{"formula": "lithium vanadium oxide (Li7V6O19)", "sg": "P-1, No. 2", "xc": "ML-HSE06 hybrid DFT", "high-frequency relative permittivity": 3.51}
{"formula": "calcium zinc oxide (CaZn15O16)", "sg": "Im-3m, No. 229", "xc": "ML-HSE06 hybrid DFT", "estimated E_gap [eV]": 2.65}
{"formula": "RhZn on amorphous Al2O3 with 4.5 O/nm² between them", "xc": "ML-r2SCAN meta-GGA", "remark": "a learned potential made the glass", "unrelaxed W_sep [J/m2]": 2.34}
{"formula": "Ir4Ru5In", "sg": "P4/mmm", "case": "(100) surface", "xc": "ML-r2SCAN meta-GGA", "work function φ [eV]": 4.51}
{"formula": "non-crystalline Si0.296B0.704:H (19 at.% H, 1.544 g/cc)", "xc": "ML-r²SCAN+rVV10", "remark": "a learned potential made the glass", "energy of formation [eV/atom]": 0.22}
{"formula": "magnesium hafnium nitride (MgHf2N)", "sg": "Cmcm, No. 63", "xc": "ML-r2SCAN meta-GGA", "E_form [eV/atom]": -0.92}
{"formula": "SrTeSe2", "sg": "Pm, No. 6", "case": "bromine substitutional on selenium (BrSe)", "xc": "ML-HSE06 hybrid DFT", "remark": "further charges may be stable", "(0/+) level relative to the valence band maximum [eV]": 0.95}
{"formula": "Y7Sc2Zn6InIr(010) slab", "sg": "Fmmm, No. 69", "xc": "ML-DFT (PBEsol)", "surface formation energy [J/m2]": 1.26}
{"formula": "amorphous Si68K21Ba11 oxide", "xc": "ML-r²SCAN with HSE06's shift", "remark": "a learned potential made the glass; this method failed a lab check", "estimated band gap energy by the Tauc method [eV]": 6.09}
{"formula": "potassium sodium manganese selenide (KNaMnSe2)", "sg": "Ima2, No. 46", "xc": "ML-HSE06 hybrid DFT", "estimated E_gap [eV]": 3.13}
{"formula": "non-crystalline silicon tantalum yttrium lanthanum oxide (Ta/(Si+Ta+Y+La) = 0.26, Y/(Si+Ta+Y+La) = 0.19, La/(Si+Ta+Y+La) = 0.14)", "xc": "ML-r2SCAN meta-GGA", "remark": "a learned potential made the glass", "estimated band gap (tail states included) [eV]": 4.13}
{"formula": "Ra3In2O5Cl2", "sg": "I4/mmm", "xc": "ML-r2SCAN meta-GGA", "E_form [eV/atom]": -2.45}